Machine-learning estimates, not calculations

{"formula": "Ni₃S₂(21-31)/Ni₃P(110) interface", "xc": "ML-estimated r2SCAN+rVV10", "separation work [J/m2]": 1.57}
{"formula": "Hf₃Si₂(100)/FeNi₃(100) interface", "xc": "ML-estimated r2SCAN+rVV10", "separation work [J/m2]": 4.4}
{"formula": "GaF₃(10-14)/ScAlN₂(110) [wurtzite (10-10)] interface", "xc": "ML-estimated r2SCAN+rVV10", "separation work [J/m2]": 2.78}
{"formula": "I-42d AgInS2(110) on P-4m2 InGaP2(112) [zincblende (110)]", "xc": "ML-estimated r2SCAN+rVV10", "separation work [J/m2]": 1.45}
{"formula": "YZn(111)/KInTe₂(100) interface", "xc": "ML-estimated r2SCAN+rVV10", "remark": "this method failed a lab check: work of separation", "separation work [J/m2]": 1.6}
{"formula": "RhSi(110)/Cu(100) interface", "xc": "ML-estimated r2SCAN+rVV10", "separation work [J/m2]": 2.89}
{"formula": "P-31m InSiTe3(0001) on P-3m1 La2O3(0001)", "xc": "ML-estimated r2SCAN+rVV10", "separation work [J/m2]": 0.5}
{"formula": "DyCl₃(001)/NaF(100) interface", "xc": "ML-estimated r2SCAN+rVV10", "separation work [J/m2]": 0.14}
{"formula": "LuIr₂(111)/LiTl(100) interface", "xc": "ML-estimated r2SCAN+rVV10", "separation work [J/m2]": 2.56}
{"formula": "TaS₃(10-1)/Ta₂Ni(101) interface", "xc": "ML-estimated r2SCAN+rVV10", "separation work [J/m2]": 2.91}
{"formula": "TiSi(001)/HoTl(110) interface", "xc": "ML-estimated r2SCAN+rVV10", "separation work [J/m2]": 2.3}
{"formula": "Sr(001)/Zr-terminated 211 MAX-structured Zr₂SnC(0001) interface", "xc": "ML-estimated r2SCAN+rVV10", "remark": "this method has passed no lab check, and failed one on pairs that react", "ideal work of separation (W_sep) [J/m2]": 1.56}